{"formula": "Ba₃Ti/Al₂O₃", "xc": "ML-r²SCAN", "remark": "a learned potential made the glass; this method failed a lab check", "EWF [eV]": 3.27}